Estimated by a model fitted to DFT

We ran estimated r2SCAN+rVV10 on ZnGeN2(100) with a LuS(100) overlayer (remark: this method failed a lab check: work of separation) and found that its work of separation is 2.36 J/m².

We ran estimated r2SCAN+rVV10 on Fm-3m LaH2(111) on I4/m Ti4O5(100) and found that its work of separation is 2.27 J/m².

We ran estimated r2SCAN+rVV10 on Ba5Nb4O15(0001) with a Hf3Al3C5(0001) overlayer (remark: this method failed a lab check: work of separation) and found that its work of separation is 2.13 J/m².

When V3S(101) with a Cu3Al(100) overlayer is calculated with estimated r2SCAN+rVV10, the work of separation is 2.98 J/m².

When ZnF2(101) with an YScO3(110) overlayer is calculated with estimated r2SCAN+rVV10, the work of separation is 1.81 J/m².

When P-3m1 Co2AlSi2(0001) on P6322 Ni3N(0001) is calculated with estimated r2SCAN+rVV10, the work of separation is 4.27 J/m².

When hexagonal NbN(10-10) with a CuAl2(101) overlayer is calculated with estimated r2SCAN+rVV10, the work of separation is 2.33 J/m².

We ran estimated r2SCAN+rVV10 on hexagonal Co(0001) with a ThNi2(0001) overlayer and found that its work of separation is 4.05 J/m².

When Pm-3n V3Si(111) on Fm-3m NbN(100) is calculated with estimated r2SCAN+rVV10, the work of separation is 3.49 J/m².

We ran estimated r2SCAN+rVV10 on GaS(0001) with a MgPd(100) overlayer (remark: this method failed a lab check: work of separation) and found that its work of separation is 1.02 J/m².

When IrO2(101) with a Ca(100) overlayer is calculated with estimated r2SCAN+rVV10, the work of separation is 3.75 J/m².

We ran estimated r2SCAN+rVV10 on P63/mmc NiAs(10-10) on Fm-3m MgO(100) (remark: this method failed a lab check: work of separation) and found that its work of separation is 0.47 J/m².

We ran estimated r2SCAN+rVV10 on P4132 Nb3Al2C(110) on Fm-3m Rh(111) and found that its work of separation is 4.97 J/m².

We ran estimated r2SCAN+rVV10 on Si(110) with a PtIn2(110) overlayer (remark: this method failed a lab check: work of separation) and found that its work of separation is 2.12 J/m².

When SrPd5(0001) with a bcc W(100) overlayer is calculated with estimated r2SCAN+rVV10, the work of separation is 4.91 J/m².

We ran estimated r2SCAN+rVV10 on ZnTe(110) with a LuRh2(110) overlayer (remark: this method failed a lab check: work of separation) and found that its work of separation is 1.9 J/m².

We ran estimated r2SCAN+rVV10 on RbCl(100) with a Zr(10-10) overlayer (remark: this method failed a lab check: work of separation) and found that its work of separation is 0.58 J/m².

We ran estimated r2SCAN+rVV10 on GaF3(10-14) with an AcH2(110) overlayer (remark: this method failed a lab check: work of separation) and found that its work of separation is 1.86 J/m².

We ran estimated r2SCAN+rVV10 on Pt3Ge2(101) with an Y2BiO2(101) overlayer and found that its work of separation is 1.59 J/m².

We ran estimated r2SCAN+rVV10 on LaSn3(111) with a V3Sn(111) overlayer and found that its work of separation is 2.77 J/m².

When ZnGa2Te4(100) with a SrTl(110) overlayer is calculated with estimated r2SCAN+rVV10 (remark: this method failed a lab check: work of separation), the work of separation is 1.14 J/m².

When Si(110) with a Cu(111) overlayer is calculated with estimated r2SCAN+rVV10 (remark: this method failed a lab check: work of separation), the work of separation is 2.88 J/m².

When TiAlN2(001) [rock salt (100)] with a Ti5Si4(001) overlayer is calculated with estimated r2SCAN+rVV10, the work of separation is 2.92 J/m².

When Pm-3m NdCd(100) on P-31m Ta2N(10-10) is calculated with estimated r2SCAN+rVV10, the work of separation is 3.18 J/m².

We ran estimated r2SCAN+rVV10 on monoclinic BiVO4(110) with an Y3TaO7(110) overlayer and found that its work of separation is 1.14 J/m².

We ran estimated r2SCAN+rVV10 on SrRuO3(100) with a Ni3S2(01-12) overlayer and found that its work of separation is 2.45 J/m².

When Ca(001) on Ta-terminated TaB2(0001) is calculated with estimated r2SCAN+rVV10 (remark: this method has passed no lab check, and failed one on pairs that react), the work of separation is 2.06 J/m².

We ran estimated r2SCAN+rVV10 on Bi2TeO6(010) with an Ag2ZnSnS4(001) overlayer and found that its work of separation is 0.65 J/m².

When Th(111) with a NiAs(10-10) overlayer is calculated with estimated r2SCAN+rVV10, the work of separation is 3.12 J/m².

We ran estimated r2SCAN+rVV10 on Cu(100) with a 1T'-MoTe2(001) overlayer and found that its work of separation is 1.23 J/m².

We ran estimated r2SCAN+rVV10 on BaNb4O6(100) with a FeAl3Si2(001) overlayer and found that its work of separation is 2.97 J/m².

We ran estimated r2SCAN+rVV10 on Pt(100) with a TbZn(110) overlayer and found that its work of separation is 4.81 J/m².